Estimates, from a fitted model

Subject: CdBr ML-estimated electron effective mass
Hi, the value is 0.30 m₀.

Subject: Mg2Cd5Se7 ML-estimated electron effective mass
Hi, the value is 0.14 m₀.

Subject: LiSe ML-estimated electron effective mass
Hi, the value is 0.23 m₀.